{"compound": "ZnGaAlSiN4", "space_group": "Pc", "method": "ML-r2SCAN+rVV10", "G-modulus [GPa]": 124}